Approximate values from a learned model for possibly hypothetical materials (not calculations)

We ran ML-DFT-HSE06 on CuRhZrS4 (P4122) and found that its electronic dielectric constant is 10.8.
We ran ML-DFT-r2SCAN on Ca5Si2As6 (Pbam) and found that its r2SCAN high-frequency relative permittivity is 9.9.